Estimates from a network trained on simulations (not simulated directly)

## Zr₇PtC₅ [I4/m]
ML-DFT-PBEsol results
rigidity modulus: 109 GPa

## Mg₃Sc₃InSi₄Bi₅ [Amm2]
ML-r2SCAN+rVV10 results
rigidity modulus: 24.0 GPa

## Cs₂Cu₄Fe₂S₅ [P4mm]
ML-DFT-PBEsol results
rigidity modulus: 27.4 GPa

## C₂O₂N₂Br₂ [R3̄]
ML-DFT-r2SCAN results
rigidity modulus: 3.91 GPa

## Zr₉TiCuGe₃B₆Ir₉ [P4̄3m]
ML-DFT-r2SCAN results
rigidity modulus: 94 GPa

## K₂Li₃P₃O₁₀ [C2/c]
ML-DFT-r2SCAN results
rigidity modulus: 22.1 GPa

## TiSnO₃ [I4/m]
ML-DFT-r2SCAN results
rigidity modulus: 30.5 GPa

## BeSi₃As₂ [Cmc2₁]
ML-DFT-r2SCAN results
rigidity modulus: 61 GPa

## Sr₃AsN [Pnma]
ML-r2SCAN+rVV10 results
rigidity modulus: 33.6 GPa

## SrCdHf₂O₆ [R3̄]
ML-DFT-r2SCAN results
rigidity modulus: 53 GPa

## Li₂AlNb₂VO₁₀ [I4/m]
ML-DFT-r2SCAN results
rigidity modulus: 58 GPa

## La₆Bi₃Sb₂Se [C2/m]
ML-r2SCAN+rVV10 results
rigidity modulus: 33.3 GPa